ML-r²SCAN+rVV10 with HSE06 band edges predicts that a Hf3Al3C5 (0001)/RbLaS2 (10-14) Schottky contact (remark: this method failed a lab check) has an electron Schottky barrier of 0.42 eV.
ML-r²SCAN+rVV10 with HSE06 band edges predicts that a hexagonal Co (10-11)/TiO2 (100) [P4_2/mnm] Schottky contact (remark: this method failed a lab check) has an electron Schottky barrier of 0.56 eV.